# ML estimates for possibly hypothetical materials

Calculations on BaBi2Ge3O10 (space group P21/m) with ML-r2SCAN with spin–orbit coupling yield an electronic band gap at the r2SCAN+SOC level of 3.41 eV. With ML-r2SCAN with spin–orbit coupling, we obtain for Sr5Ga3Co2Bi5O20 (space group P-4m2) an electronic band gap at the r2SCAN+SOC level of 1.07 eV. Calculations on monoclinic Cl7NSbTa (space group P21/c) with ML-r2SCAN with spin–orbit coupling yield an electronic band gap at the r2SCAN+SOC level of 2.68 eV. Calculations on Ru2TiSn (space group Fm-3m) with ML-r2SCAN with spin–orbit coupling yield an electronic band gap at the r2SCAN+SOC level of 0.11 eV. With ML-r2SCAN with spin–orbit coupling, we obtain for monoclinic BrF2KTl2 (space group P21/m) an electronic band gap at the r2SCAN+SOC level of 3.21 eV. With ML-r2SCAN with spin–orbit coupling, we obtain for triclinic Cs4Ir2LuNb3O14 (space group P-1) an electronic band gap at the r2SCAN+SOC level of 2.17 eV. With ML-r2SCAN with spin–orbit coupling, we obtain for orthorhombic Bi9GaIn2Te18 (space group Cmc21) an electronic band gap at the r2SCAN+SOC level of 0.26 eV. With ML-r2SCAN with spin–orbit coupling, we obtain for BaCuNb2O7 (space group Pnma) an electronic band gap at the r2SCAN+SOC level of 1.47 eV. Calculations on rhombohedral Mo2N6Sr2Zr (space group R-3m) with ML-r2SCAN with spin–orbit coupling yield an electronic band gap at the r2SCAN+SOC level of 0.87 eV. Calculations on InGaAg2Ge2Te8 (space group P21) with ML-r2SCAN with spin–orbit coupling yield an electronic band gap at the r2SCAN+SOC level of 0.61 eV. Calculations on Na2InAlTe4 (space group I-4) with ML-r2SCAN with spin–orbit coupling yield an electronic band gap at the r2SCAN+SOC level of 2.02 eV. Calculations on Rb2Zn2TeO6 (space group C2/m) with ML-r2SCAN with spin–orbit coupling yield an electronic band gap at the r2SCAN+SOC level of 2.71 eV. With ML-r2SCAN with spin–orbit coupling, we obtain for MgAu2HfO4 (space group P2/m) an electronic band gap at the r2SCAN+SOC level of 1.46 eV. With ML-r2SCAN with spin–orbit coupling, we obtain for C13H9ThNO4 (space group C2/c) an electronic band gap at the r2SCAN+SOC level of 3.25 eV. Calculations on C2H3Cl3O5SZn2 (space group Pnma) with ML-r2SCAN with spin–orbit coupling yield an electronic band gap at the r2SCAN+SOC level of 5.30 eV. Calculations on monoclinic AuCa2H3O6 (space group C2/m) with ML-r2SCAN with spin–orbit coupling yield an electronic band gap at the r2SCAN+SOC level of 2.47 eV. Calculations on rhombohedral AgIn2O6Sb (space group R3) with ML-r2SCAN with spin–orbit coupling yield an electronic band gap at the r2SCAN+SOC level of 0.44 eV. Calculations on tetragonal CsF7Tl2Zn2 (space group I4/mmm) with ML-r2SCAN with spin–orbit coupling yield an electronic band gap at the r2SCAN+SOC level of 4.11 eV. Calculations on orthorhombic NaVOF4·H2O (space group Pna21) with ML-r2SCAN with spin–orbit coupling yield an electronic band gap at the r2SCAN+SOC level of 3.39 eV. Calculations on Rb4Mg6Ge2BP9 (space group P3m1) with ML-r2SCAN with spin–orbit coupling yield an electronic band gap at the r2SCAN+SOC level of 0.67 eV. Calculations on Ag2Al2O3S (space group C2) with ML-r2SCAN with spin–orbit coupling yield an electronic band gap at the r2SCAN+SOC level of 1.75 eV. With ML-r2SCAN with spin–orbit coupling, we obtain for trigonal ordered ZrTe0.5Se1.5 (space group P-3m1) an electronic band gap at the r2SCAN+SOC level of 0.01 eV. Calculations on monoclinic BiK2SbSe4 (space group P2/m) with ML-r2SCAN with spin–orbit coupling yield an electronic band gap at the r2SCAN+SOC level of 0.88 eV. With ML-r2SCAN with spin–orbit coupling, we obtain for tetragonal Cs3F7Sr2 (space group I4/mmm) an electronic band gap at the r2SCAN+SOC level of 6.61 eV.